Values estimated by a neural network for real and hypothetical materials:

Task: estimate the ML-r2SCAN result for WSr<sub>16</sub>Si<sub>7</sub>O<sub>32</sub> (P1, no. 1).
Answer: electron effective mass m* 1.1 m_e

Task: estimate the ML-r2SCAN result for NiNa<sub>4</sub>Ge<sub>4</sub>O<sub>6</sub> (F-43m, no. 216).
Answer: electron effective mass m* 0.7 m_e

Q: What does ML-r²SCAN+rVV10 give for K5InMo4O16 (C2/c)?
A: The electron effective mass m* is 10 m_e.

Task: estimate the ML-HSE06 with spin-orbit coupling where it matters, over all directions result for Mg4VAs3O14 (P-1).
Answer: electron effective mass m* 9 m_e

Task: estimate the ML-r2SCAN result for Te2SO4F6 (P212121).
Answer: electron effective mass m* 5 m_e

Q: What does ML-r²SCAN+rVV10 give for ZnHg<sub>2</sub>S<sub>3</sub> (P2<sub>1</sub>2<sub>1</sub>2<sub>1</sub>, no. 19)?
A: The electron effective mass m* is 0.11 m_e.

Q: What does ML-r²SCAN+rVV10 give for Ag2HgI3Br (Cm)?
A: The electron effective mass m* is 0.3 m_e.

Q: What does ML-r²SCAN+U give for CrGaF<sub>5</sub> (C2/c, no. 15)?
A: The electron effective mass m* is 1.3 m_e.

Q: What does ML-r²SCAN+rVV10 give for MgBeTe<sub>2</sub>H<sub>10</sub>C<sub>2</sub>N<sub>2</sub> (P-1, no. 2)?
A: The electron effective mass m* is 1.1 m_e.

Q: What does ML-r2SCAN give for YAgSn2S4 (P2/m)?
A: The electron effective mass m* is 0.4 m_e.

Q: What does ML-r²SCAN+rVV10 give for SnRbH<sub>4</sub> (C2, no. 5)?
A: The electron effective mass m* is 0.7 m_e.

Task: estimate the ML-r2SCAN result for GaAlP<sub>4</sub>O<sub>13</sub> (P4/mbm, no. 127).
Answer: electron effective mass m* 0.6 m_e

Q: What does ML-r²SCAN+U give for BaZnSe<sub>2</sub>O<sub>8</sub> (R-3, no. 148)?
A: The electron effective mass m* is 0.5 m_e.

Task: estimate the ML-r²SCAN+U result for Ga<sub>4</sub>CrVRaO<sub>12</sub> (C2, no. 5).
Answer: electron effective mass m* 12 m_e

Task: estimate the ML-r²SCAN+rVV10 result for La<sub>2</sub>Se<sub>2</sub>S (Cmc2<sub>1</sub>, no. 36).
Answer: electron effective mass m* 0.6 m_e

Q: What does ML-r²SCAN+rVV10 give for Ca2LaGaTe5 (C2)?
A: The electron effective mass m* is 0.4 m_e.